ML estimates for possibly hypothetical materials (not simulated directly).

formula; method; ΔG_seg (bulk → GB) [eV]
V in Co at 550 K; ML-r2SCAN; -0.18